{"formula": "Sr3HfZrO7", "sg": "P21", "xc": "ML-r2SCAN", "electronic permittivity": 3.91}
{"formula": "C9H12N4O", "sg": "P-1, triclinic", "xc": "ML-r²SCAN+rVV10", "formation energy [eV per atom]": -0.11}
{"formula": "Na2ZnP2O7", "sg": "P21/c", "case": "(100) surface, from the bulk band edges", "xc": "ML-HSE06", "ionization energy [eV]": 7.36}
{"formula": "Bi3 Gd1 I4 O4", "sg": "Pmm2, orthorhombic", "xc": "ML-r2SCAN", "bulk modulus [GPa]": 27.8}